Estimates from a network trained on simulations for materials that may not exist (not calculations)

compound & space group & method & result \\
\hline
monoclinic Bi1 Ge2 Pu4 S1 & P2/m, no. 10 & ML-r²SCAN+rVV10 & least unscreened plasma energy over polarisations 1.00 eV \\
trigonal Ag2 Na1 O2 Tl1 & P$\bar{3}$m1, no. 164 & ML-r²SCAN + SOC & valence spin splitting coefficient α 0.0000 eV Å \\
trigonal As8 Mn3 Ni1 Rb1 & P$\bar{3}$m1, no. 164 & ML-r²SCAN+U & net moment 0.283 μB per atom \\
tetragonal Ca4 Mg1 & I4$_{1}$/amd, no. 141 & ML-r2SCAN meta-GGA & elastic constant (C12) 13 GPa \\
Gd6Sc4Ta3BC9 & P-6m2 & ML-r2SCAN meta-GGA & resistivity times mean free path along worst axis 103 ×10⁻¹⁶ Ω m² \\
cubic trimanganese carbide & Pm$\bar{3}$m, no. 221 & ML-r2SCAN meta-GGA & lead of parallel spins over the best other order -96 meV per magnetic atom \\
orthorhombic Co2 Ni2 Zn1 & Immm, no. 71 & ML-r2SCAN meta-GGA & spin polarisation at Fermi level -56 % \\
Bi2P2S6 & R-3 & ML-r²SCAN+rVV10 shifted to the HSE06 gap & refractive index at 589 nm (across c) 3.55 \\
trigonal Ag1 Ba2 Cu2 F12 Li1 & P312, no. 149 & ML-r²SCAN+rVV10 shifted to the HSE06 gap & refractive index at long wavelengths 1.69 \\
monoclinic copper(II) chloroaluminate & P2$_{1}$/c, no. 14 & ML-r²SCAN+rVV10 & electron density of states mass 15.8 m_e \\
tetragonal Ga4 Si1 Sr2 & I4/mmm, no. 139 & ML-r2SCAN meta-GGA & sunlight absorbed by an opaque piece 42.2 % \\
orthorhombic Ba3 Co2 O7 & Cmc2$_{1}$, no. 36 & ML-r2SCAN meta-GGA & volume 14.1 Å³ per atom \\
C9H9BrNaO7SeS & P-1, no. 2 & ML-r²SCAN+rVV10 shifted to the HSE06 gap & Abbe number 19.2 \\
Sr4Y2Mn5FeO14 & Cmmm & ML-r²SCAN+U & net moment 0.001 μB per atom \\
Cr2VF9 & P-3m1 & ML-r²SCAN+U & estimated least direct gap 1.53 eV \\
orthorhombic Ca1 Ir1 Rh2 & Cmcm, no. 63 & ML-r2SCAN meta-GGA & states at Fermi level 0.88 per eV per atom \\